Read every value below as a machine-learned estimate of what the stated method would give, not as a calculation or measurement. Some random noise has been added.

As for an interstitial Na atom and Na on the Si sublattice in adjacent positions in the SiGe, ordered as zinc blende (the real alloy is random) lattice, the pair binding strength (energy by which the neutral pair lies below its separate neutral constituents) with surrogate HSE06 comes out at 2.24 eV.
The separation energy per unit area (after relaxation, impurity kept on the side that minimizes the energy) obtained with surrogate r2SCAN for the Tl(0001)/ζ-Fe2N-type Mo2C(110) interface after the addition of 10.9 atoms/nm² of S (remark: not checked against measurements) is about 0.55 J/m2.
Within the surrogate HSE06 approximation, the binding energy (drop in energy from two distant neutral defects to one neutral pair) for the Ti_i defect paired with the Au_Ga substitutional defect at nearest-neighbour distance in GaSb takes the value about 1.9 eV.
Checked the surrogate r2SCAN interfacial dopant segregation energy for the Mo_i defect at the buried interface of amorphous ScTaO4-covered Si(001) (remark: an idealized interface; a learned potential made the glass) and got -0.12 eV.
